{"compound": "Zr3W3N", "space_group": "Fd-3m, #227", "method": "ML-r2SCAN meta-GGA", "total magnetic moment per atom [μB per atom]": 0.000}
{"compound": "Al4CrGaRuRh", "space_group": "P-42m, #111", "method": "ML-r2SCAN meta-GGA", "spin polarization at the Fermi level [%]": -22}
{"compound": "Ga(010) on C-ended WC(0001) (tungsten carbide structure)", "method": "ML-r²SCAN+rVV10", "interface spacing [angstrom]": 1.34}
{"compound": "Ni2MnIr2YAl2", "space_group": "P-4m2, #115", "method": "ML-r2SCAN meta-GGA", "density [g/cc]": 9.9}
{"compound": "TiGa6Al", "space_group": "Cmmm, #65", "method": "ML-r2SCAN meta-GGA", "ε_2^inter(3 eV)": 23.3}
{"compound": "ScHf3Ni4", "space_group": "Pm", "method": "ML-r2SCAN meta-GGA", "ε_2^inter(0.5 eV)": 72}
{"compound": "Rh5AgGa6", "space_group": "Immm, #71", "method": "ML-r2SCAN meta-GGA", "DOS at E_F [per eV per atom]": 0.357}
{"compound": "Y3Cu3Ga8", "space_group": "C2/m, #12", "method": "ML-r2SCAN meta-GGA", "ε_2^inter(1.5 eV)": 31.6}
{"compound": "Mg3ScZn8Pd20", "space_group": "I4/mmm, #139", "method": "ML-r2SCAN meta-GGA", "ε_2^inter(3 eV)": 10.6}
{"compound": "Au2TlF8", "space_group": "C2/m, #12", "method": "ML-r²SCAN+rVV10", "width of the largest phonon bandgap [cm^-1]": 67}
{"compound": "LaCsNiZr", "space_group": "Pmmm, #47", "method": "ML-r2SCAN meta-GGA", "C_abs/V of a small sphere in water (700–1350 nm) [μm²/μm³]": 6.37}
{"compound": "Y3PdIr2Ti2Sn", "space_group": "Amm2", "method": "ML-r2SCAN meta-GGA", "product of resistivity and electron mean free path along the most favourable axis [×10⁻¹⁶ Ω m²]": 13.8}